ML-r2SCAN+rVV10 gives SbF5 (space group C2/c) a predicted change in band gap per unit volumetric strain of 0.64 eV.
ML-r2SCAN+rVV10 predicts that tetragonal MgAl$_2$Se$_4$ (space group I422) has a predicted change in band gap per unit volumetric strain of -2.20 eV.
ML-r2SCAN+rVV10 gives SrBi2O4 (space group R-3m) a predicted change in band gap per unit volumetric strain of 2.80 eV.
ML-DFT (r2SCAN) gives monoclinic AgMgAs$_2$O$_7$ (space group C2) a predicted change in band gap per unit volumetric strain of -0.63 eV.
ML-DFT (r2SCAN) predicts that cubic CsBS$_3$BrF$_9$ (space group P2$_1$3) has a predicted change in band gap per unit volumetric strain of -0.56 eV.
ML-r2SCAN+rVV10 predicts that orthorhombic CsPrHgSe$_3$ (space group Cmcm) (remark: 4f levels left out) has a predicted change in band gap per unit volumetric strain of -0.50 eV.
ML-r2SCAN+rVV10 gives P16H12CuN4O4 (space group Fdd2) a predicted change in band gap per unit volumetric strain of 0.77 eV.
ML-DFT (r2SCAN) gives orthorhombic SrTm$_2$S$_4$ (space group Pnma) (remark: 4f levels left out) a predicted change in band gap per unit volumetric strain of 3.13 eV.
ML-DFT (r2SCAN) gives hexagonal LuF$_3$ (space group P6$_3$/mmc) a predicted change in band gap per unit volumetric strain of -4.72 eV.
ML-DFT (r2SCAN) predicts that orthorhombic Ba$_5$Sc$_2$Ga$_6$O$_{15}$ (space group Cmcm) has a predicted change in band gap per unit volumetric strain of -2.04 eV.
ML-DFT (r2SCAN) gives RaSrBiSbO6 (space group P-1) a predicted change in band gap per unit volumetric strain of -2.62 eV.
ML-r2SCAN+U+rVV10 predicts that triclinic Mn$_3$Co$_2$Ni$_2$Ag$_3$F$_{30}$ (space group P-1) has a predicted change in band gap per unit volumetric strain of -0.04 eV.
ML-r2SCAN+rVV10 predicts that triclinic Ge$_6$H$_{13}$ClO$_2$ (space group P1) has a predicted change in band gap per unit volumetric strain of 0.92 eV.
ML-r2SCAN+U gives monoclinic Ba$_2$FeF$_6$ (space group P2$_1$/c) a predicted change in band gap per unit volumetric strain of 0.20 eV.
ML-DFT (r2SCAN) gives monoclinic RbGdW$_2$O$_8$ (space group C2/m) a predicted change in band gap per unit volumetric strain of -0.43 eV.
ML-r2SCAN+rVV10 predicts that orthorhombic InBr$_2$ (space group Pnna) has a predicted change in band gap per unit volumetric strain of 5.82 eV.
ML-r2SCAN+rVV10 gives rhombohedral Ca$_6$N$_2$Te$_3$ (space group R-3c) a predicted change in band gap per unit volumetric strain of 0.32 eV.
ML-r2SCAN+rVV10 gives rhombohedral Al$_3$RhO$_6$ (space group R3) a predicted change in band gap per unit volumetric strain of -3.08 eV.
ML-r2SCAN+rVV10 gives monoclinic HgSiS$_3$ (space group P2$_1$/m) a predicted change in band gap per unit volumetric strain of 0.84 eV.
ML-DFT (r2SCAN) gives monoclinic Y$_2$Tl$_3$SF$_7$ (space group Cm) a predicted change in band gap per unit volumetric strain of 0.60 eV.
ML-DFT (r2SCAN) predicts that LaSiF7 (space group P21/c) has a predicted change in band gap per unit volumetric strain of -4.59 eV.
ML-DFT (r2SCAN) gives trigonal GdCu$_3$S$_3$ (space group P-31m) a predicted change in band gap per unit volumetric strain of 0.14 eV.
ML-DFT (r2SCAN) gives monoclinic MgGe$_2$O$_5$ (space group C2/c) a predicted change in band gap per unit volumetric strain of -9.21 eV.
ML-r2SCAN+U predicts that tetragonal Rb$_2$MnV$_2$O$_7$ (space group P4$_2$/mnm) has a predicted change in band gap per unit volumetric strain of 1.51 eV.